ML-r2SCAN+rVV10 gives a neutral Se vacancy in Gd2In2Sn3Se10 [P-421m] (Se-rich) a ΔEf of 1.44 eV.

ML-DFT-r2SCAN gives a neutral Co vacancy defect (Vac_{Co}) in Co3S4 [C2/m] (Co-rich growth conditions) a ΔEf of 1.59 eV.

ML-r2SCAN+rVV10 predicts that a neutral Bi vacancy defect (Vac_{Bi}) in Bi2Mg4O9 [R-3c] (Bi-rich growth conditions) has a ΔEf of 8.39 eV.

ML-DFT-r2SCAN predicts that a neutral Sc vacancy defect (Vac_{Sc}) in PdSc [P213] (Sc-rich growth conditions) has a ΔEf of 2.61 eV.

ML-DFT-r2SCAN gives a neutral S vacancy defect (Vac_{S}) in Sr4ZnS5 [R3m] (S-rich growth conditions) a ΔEf of 4.06 eV.

ML-DFT-r2SCAN gives a neutral Te vacancy in Ra3Y8Ti4Te12O2 [P4mm] (Te-rich) a ΔEf of 3.95 eV.

ML-r2SCAN+rVV10 predicts that a neutral N vacancy in In(TeO3)N [P21/c] (N-rich) has a ΔEf of 1.62 eV.

ML-DFT-r2SCAN predicts that a neutral O vacancy in AgErSb2O8 [P-1] (O-rich) has a ΔEf of 1.29 eV.

ML-DFT-r2SCAN predicts that a neutral C vacancy defect (Vac_{C}) in Zr2TiC3 [P-3m1] (C-rich growth conditions) has a ΔEf of 0.57 eV.

ML-DFT-r2SCAN predicts that a neutral O vacancy in RaHgSi2O6 [I4/mmm] (O-rich) has a ΔEf of 3.24 eV.

ML-DFT-r2SCAN gives a neutral Ge vacancy defect (Vac_{Ge}) in CaGeSeO6 [C2] (Ge-rich growth conditions) a ΔEf of 9.58 eV.

ML-DFT-r2SCAN predicts that a neutral Na vacancy in K2NaNb3O9 [R3c] (Na-rich) has a ΔEf of 4.91 eV.

ML-DFT-r2SCAN predicts that a neutral La vacancy in La3IrPd5 [P-6m2] (La-rich) has a ΔEf of 3.87 eV.

ML-DFT-PBEsol predicts that a neutral Ti vacancy defect (Vac_{Ti}) in Ti2Fe3Sn [P-3m1] (Ti-rich growth conditions) has a ΔEf of 2.50 eV.

ML-r2SCAN+rVV10 gives a neutral Ni vacancy defect (Vac_{Ni}) in UBiNi [Pbcm] (Ni-rich growth conditions) a ΔEf of 0.83 eV.

ML-r2SCAN+rVV10 gives a neutral Sb vacancy defect (Vac_{Sb}) in ordered In0.25Ga0.75Sb [P-43m] (Sb-rich growth conditions) a ΔEf of 2.83 eV.

ML-r2SCAN+rVV10 gives a neutral Ba vacancy in Ba3Sr2Ca4N6 [Cm] (Ba-rich) a ΔEf of 3.10 eV.

ML-DFT-r2SCAN gives a neutral O vacancy defect (Vac_{O}) in Rb3PaGe2O8 [P-3m1] (O-rich growth conditions) a ΔEf of 3.52 eV.

ML-r2SCAN+U predicts that a neutral O vacancy defect (Vac_{O}) in Sr2ZnCoO4 [P21/c] (O-rich growth conditions) has a ΔEf of 4.70 eV.

ML-DFT-r2SCAN predicts that a neutral Hf vacancy defect (Vac_{Hf}) in Hf17Ru31Ge16 [I-43m] (Hf-rich growth conditions) has a ΔEf of 2.25 eV.

ML-DFT-r2SCAN gives a neutral Se vacancy defect (Vac_{Se}) in Y6TeSe5 [C2/m] (Se-rich growth conditions) a ΔEf of 4.26 eV.

ML-DFT-r2SCAN gives a neutral Si vacancy defect (Vac_{Si}) in Er2RhSi3 [P63/mmc] (Si-rich growth conditions) a ΔEf of 2.60 eV.

ML-DFT-r2SCAN predicts that a neutral Pt vacancy defect (Vac_{Pt}) in Y3Pt2Zn [P4/mmm] (Pt-rich growth conditions) has a ΔEf of 2.52 eV.

ML-DFT-r2SCAN predicts that a neutral N vacancy in La32SiN31 [Pm-3m] (N-rich) has a ΔEf of 0.98 eV.

ML-DFT-r2SCAN predicts that a neutral O vacancy defect (Vac_{O}) in CdSr4O5 [I-4m2] (O-rich growth conditions) has a ΔEf of 4.33 eV.

ML-DFT-r2SCAN gives a neutral O vacancy defect (Vac_{O}) in Lu2Zn2O5 [Pna21] (O-rich growth conditions) a ΔEf of 4.80 eV.

ML-DFT-r2SCAN predicts that a neutral N vacancy defect (Vac_{N}) in UMo2N4 [Pbcn] (N-rich growth conditions) has a ΔEf of 2.33 eV.

ML-DFT-r2SCAN gives a neutral Sc vacancy defect (Vac_{Sc}) in Y18Sc6Zn3AsRu [P4mm] (Sc-rich growth conditions) a ΔEf of 1.22 eV.

ML-r2SCAN+rVV10 gives a neutral As vacancy in InGa2As3 [Cc] (As-rich) a ΔEf of 2.96 eV.

ML-DFT-r2SCAN predicts that a neutral Rh vacancy defect (Vac_{Rh}) in SrRh2Si2 [I4/mmm] (Rh-rich growth conditions) has a ΔEf of 3.12 eV.

ML-DFT-r2SCAN predicts that a neutral Ni vacancy in KNiNpS3 [Cmcm] (Ni-rich) has a ΔEf of 0.76 eV.

ML-r2SCAN+rVV10 predicts that a neutral Te vacancy defect (Vac_{Te}) in CdAl4As4Te [R3m] (Te-rich growth conditions) has a ΔEf of 1.35 eV.